Q: What does an ML model of a dielectric-dependent hybrid+SOC give for the junction between β-Al0.25In0.25Ga1.5O3 and β-AlGa0.75In0.25O3, coherently strained to (010)-oriented β-Al0.5In0.5GaO3 (remark: this method failed a lab check)?
A: The CBO (β-AlIn0.25Ga0.75O3 relative to β-Al0.25In0.25Ga1.5O3) is 0.58 eV.

Task: estimate the ML model of a dielectric-dependent hybrid+SOC result for the junction between BaTiO3 and LaScO3, coherently strained to (001)-oriented CaZr0.75Ti0.25O3 (remark: this method failed a lab check).
Answer: CBO (LaScO3 relative to BaTiO3) 2.80 eV

Q: What does an ML model of a dielectric-dependent hybrid+SOC give for the junction between NaTaO3 and Ag0.5K0.5TaO3, coherently strained to (001)-oriented NaTaO3 (remark: this method failed a lab check)?
A: The CBO (K0.5Ag0.5TaO3 relative to NaTaO3) is -0.36 eV.

Q: What does an ML model of a dielectric-dependent hybrid+SOC give for the junction between BaTi0.25Zr0.75O3 and La0.5Bi0.5Al0.5Ga0.5O3, coherently strained to (001)-oriented SrSn0.25Ti0.75O3 (remark: this method failed a lab check)?
A: The CBO (La0.5Bi0.5Al0.5Ga0.5O3 relative to BaZr0.75Ti0.25O3) is 0.37 eV.

Q: What does an ML model of a dielectric-dependent hybrid+SOC give for the junction between Sr0.5Ba0.5TiO3 and AgTaO3, coherently strained to (001)-oriented SrTiO3 (remark: this method failed a lab check)?
A: The CBO (AgTaO3 relative to Ba0.5Sr0.5TiO3) is 0.23 eV.

Task: estimate the ML model of a dielectric-dependent hybrid+SOC result for the junction between Bi0.5Y0.5LuO3 and BaSn0.25Hf0.75O3, coherently strained to (001)-oriented BaHf0.75Sn0.25O3 (remark: this method failed a lab check).
Answer: CBO (BaHf0.75Sn0.25O3 relative to Y0.5Bi0.5LuO3) 0.52 eV

Q: What does an ML model of a dielectric-dependent hybrid+SOC give for β-Al0.25In0.5Ga1.25O3/β-In0.5Ga1.5O3 on β-Al1.5In0.25Ga0.25O3(001) (remark: this method failed a lab check)?
A: The CBO (β-In0.5Ga1.5O3 relative to β-Al0.25In0.5Ga1.25O3) is -0.14 eV.

Q: What does an ML model of a dielectric-dependent hybrid+SOC give for the junction between KTaO3 and Ag0.5K0.5NbO3, coherently strained to (001)-oriented NdScO3 (remark: this method failed a lab check)?
A: The CBO (K0.5Ag0.5NbO3 relative to KTaO3) is -0.61 eV.

Task: estimate the ML model of a dielectric-dependent hybrid+SOC result for the junction between β-In0.5Al0.5GaO3 and β-Ga1.25Al0.75O3, coherently strained to (010)-oriented β-Al0.25In0.25Ga1.5O3 (remark: this method failed a lab check).
Answer: CBO (β-Al0.75Ga1.25O3 relative to β-Al0.5In0.5GaO3) 0.81 eV

Q: What does an ML model of a dielectric-dependent hybrid+SOC give for the junction between β-Al1.25In0.5Ga0.25O3 and β-Ga1.5Al0.5O3, coherently strained to (010)-oriented β-Al0.75In0.25GaO3 (remark: this method failed a lab check)?
A: The CBO (β-Al0.5Ga1.5O3 relative to β-Al1.25In0.5Ga0.25O3) is 0.09 eV.

Q: What does an ML model of a dielectric-dependent hybrid+SOC give for the junction between β-AlGa0.75In0.25O3 and β-Al0.5In0.25Ga1.25O3, coherently strained to (010)-oriented β-Al0.25Ga1.75O3 (remark: this method failed a lab check)?
A: The CBO (β-Al0.5In0.25Ga1.25O3 relative to β-AlIn0.25Ga0.75O3) is -0.40 eV.

Task: estimate the ML model of a dielectric-dependent hybrid+SOC result for the junction between β-Ga1.25Al0.75O3 and β-In0.25Al0.75GaO3, coherently strained to (010)-oriented β-Al1.5In0.25Ga0.25O3 (remark: this method failed a lab check).
Answer: CBO (β-Al0.75In0.25GaO3 relative to β-Al0.75Ga1.25O3) -0.32 eV